triclinic AgHgBeInTe4 in P-1 | ML-r²SCAN | hole mass: 0.52 m_e
monoclinic Mg5MnSe6 in C2/m | ML-r²SCAN | hole mass: 1.32 m_e
tetragonal CsK2TaO4 in I-42m | ML-r2SCAN+rVV10, averaged at 300 K | mean hole mass: 6.4 mₑ
rhombohedral carbon oxysulfide (COS) in R3m | ML-r2SCAN+rVV10 | hole mass: 3.14 m_e
triclinic NiSiO4 in P-1 | ML-r2SCAN+U | hole mass: 7.2 m_e
orthorhombic scandium niobate (ScNbO4) in Pnna | an ML model of a calculation of effective masses (r2SCAN on HSE06's structure, without spin-orbit coupling) | mean hole mass: 3.6 mₑ
orthorhombic TlSrFeO4 in P2_12_12_1 | ML-r²SCAN | hole mass: 2.35 m_e
tetragonal Rb2Mo3O8 in P4bm | ML-r2SCAN+U | hole mass: 2.02 m_e
hexagonal Ba3AlAs3 in P6_3/m | ML-r²SCAN | hole mass: 1.01 m_e
Ti2Co18O18F23 in Pnma | ML-r2SCAN+U | hole mass: 13.6 m_e
tetragonal K2CaH4 in I4/mmm | ML-r²SCAN | hole mass: 2.94 m_e
monoclinic HgIn2Te4 in P2/m | ML-r2SCAN+rVV10 | hole mass: 0.44 m_e
monoclinic Ca2CdO2Cl2 in C2/m | ML-r²SCAN | hole mass: 3.17 m_e
CsWHAs2O9 in P21/c | ML-r²SCAN | hole mass: 11.8 m_e
monoclinic K7NaPb4Cl16 in Cm | ML-r2SCAN+rVV10 | hole mass: 1.43 m_e
monoclinic BaGaTaO5 in Cc | ML-r²SCAN | hole mass: 3.7 m_e
monoclinic BaZnWO5 in C2/c | ML-r²SCAN | hole mass: 2.82 m_e
monoclinic Sr2As7F in C2/c | ML-r²SCAN | hole mass: 1.14 m_e
triclinic Pb(PF6)F in P-1 | ML-r²SCAN | hole mass: 3.6 m_e
C18H17N3S2 in P21 | ML-r2SCAN+rVV10 | hole mass: 9.7 m_e
triclinic CuAt·2H2O in P-1 | ML-r2SCAN+rVV10 | hole mass: 2.85 m_e
Hg3MgS4 in C2/m | ML-r2SCAN+rVV10 | hole mass: 0.81 m_e
HgNi8O9 in R-3m | ML-r2SCAN+U | hole mass: 1.97 m_e
Rb3LiCe2Te6 in Pnma | ML-r2SCAN+rVV10 | hole mass: 2.72 m_e